formula	space group	functional	predicted band gap [eV]
NbNi4Be	I4/mmm	ML-r2SCAN meta-GGA	0.0
Co2In3Pd5Sr	Cm	ML-r2SCAN meta-GGA	0.0
NbO3Rb	Pnma	ML-r2SCAN meta-GGA	3.5
MoTa3W2	P4/mmm	ML-r2SCAN meta-GGA	0.0